Machine-learning estimates, not calculations

Task: estimate the ML-HSE06 result for Se on N's site next to interstitial Na in Si2N2O (Cmc21).
Answer: Eb (positive = bound) for p-type limit, EF = Ev -0.65 eV

Q: What does surrogate HSE06 give for a Nb–As defect pair (Nb_{Hf}–As_{O}) in monoclinic hafnium(IV) oxide (P21/c, no. 14)?
A: The Eb (positive = bound) for (As_{O}-Nb_{Hf})^{4+} from As_{O}^{3+} + Nb_{Hf}^{+} is -0.16 eV.

Task: estimate the ML-predicted HSE06 result for Al on W's site next to Cl on Se's site in 2H-WSe2 (P63/mmc).
Answer: Eb (positive = bound) for (Al_{W}-Cl_{Se})^{0} from Al_{W}^{-} + Cl_{Se}^{+} 1.09 eV

Q: What does ML-HSE06 give for a Cu–Ag defect pair (Cu_{i}–Ag_{Si}) in Si (elemental silicon)?
A: The Eb (positive = bound) for (Ag_{Si}-Cu_{i})^{+} from Ag_{Si}^{0} + Cu_{i}^{+} is 0.61 eV.

Task: estimate the surrogate HSE06 result for a Be–N defect pair (Be_{i}–N_{C}) in 4H-carborundum.
Answer: Eb (positive = bound) for (N_{C}-Be_{i})^{3+} from N_{C}^{+} + Be_{i}^{2+} -1.11 eV

Q: What does estimated HSE06 give for a Te–Ag defect pair (Te_{Ge}–Ag_{Ge}) in Ge (germanium)?
A: The Eb (positive = bound) for (Ag_{Ge}-Te_{Ge})^{0} from Ag_{Ge}^{2-} + Te_{Ge}^{2+} is 1.6 eV.

Q: What does estimated HSE06 give for a vacancy–Nb defect pair (V_{As}–Nb_{Ga}) in GaAs (gallium monoarsenide)?
A: The Eb (positive = bound) for (Nb_{Ga}-V_{As})^{+} from Nb_{Ga}^{0} + V_{As}^{+} is 1 eV.

Task: estimate the ML-HSE06 result for a vacancy–C defect pair (V_{O}–C_{La}) in hexagonal lanthanum sesquioxide (P-3m1, no. 164).
Answer: Eb (positive = bound) for (C_{La}-V_{O})^{3+} from C_{La}^{+} + V_{O}^{2+} 0.64 eV

Task: estimate the ML-HSE06 result for a Zr–Zn defect pair (Zr_{Si}–Zn_{Si}) in alpha-quartz silicon(IV) oxide (P3221, no. 154).
Answer: Eb (positive = bound) for (Zn_{Si}-Zr_{Si})^{-} from Zn_{Si}^{-} + Zr_{Si}^{0} 0.4 eV

Q: What does surrogate HSE06 give for a S–As defect pair (S_{O}–As_{O}) in β-gallium sesquioxide (C2/m, no. 12)?
A: The Eb (positive = bound) for (As_{O}-S_{O})^{-} from As_{O}^{-} + S_{O}^{0} is 0.17 eV.

Task: estimate the ML-estimated HSE06 result for Nb on Si's site next to Ti on Si's site in HfSiO4 (I41/amd).
Answer: Eb (positive = bound) for (Nb_{Si}-Ti_{Si})^{-} from Nb_{Si}^{0} + Ti_{Si}^{-} 0.43 eV

Task: estimate the ML-estimated HSE06 result for P on Al's site next to interstitial O in wurtzite AlN (P63mc) (remark: shallow levels aren't counted).
Answer: transition level ε(0/2+) measured from the VBM 1.81 eV